# Neural-network predictions for real and hypothetical materials

GaBH4 (F-43m) | ML-HSE06 | estimated band gap: 4.41 eV
NdAlO3 (Pnma) | ML-DD-r²SCANH (remark: 4f levels left out) | estimated band gap: 7.25 eV
Sc₄TbAs₃S₁₂ (P6̄2m, hexagonal) | ML-DD-RSH-CAM with spin-orbit coupling (remark: 4f levels left out) | estimated band gap: 2.19 eV
TiNa₂Si₆O₁₅ (Cc, monoclinic) | ML-HSE06 | estimated band gap: 5.50 eV
UCa₃N₄ (P2/c, monoclinic) | ML-HSE06 | estimated band gap: 2.72 eV
Ag₅KBr₈ (P1̄, triclinic) | ML-HSE06 | estimated band gap: 0.00 eV
GaZnSbTe (Cc, monoclinic) | an ML model of an optimally tuned hybrid with spin-orbit coupling | estimated band gap: 1.32 eV
AuLi₃Na₂O₄ (C2/m, monoclinic) | ML-HSE06 | estimated band gap: 3.59 eV
K4Na2Np3I12Cl6 (C2/m) | ML-HSE06 | estimated band gap: 1.79 eV
Sn₂Na₁₀SeO₇ (I4̄c2, tetragonal) | ML-DD-r²SCANH with spin-orbit coupling | estimated band gap: 3.90 eV
Zr₂SiO₆ (Fddd, orthorhombic) | ML-HSE06 | estimated band gap: 5.71 eV
RbAgZnTe2 (Pnma) | ML-HSE06 | estimated band gap: 1.65 eV
Ru₂CeCaO₈ (I4̄, tetragonal) | ML-HSE06 | estimated band gap: 1.82 eV
IrRuAuBa₃O₉ (P3̄m1, trigonal) | ML-HSE06 | estimated band gap: 1.01 eV
Al₂Ge₂O₇ (P2/m, monoclinic) | ML-HSE06 | estimated band gap: 5.18 eV
CrMn2O6 (C2/m) | ML-HSE06 | estimated band gap: 1.94 eV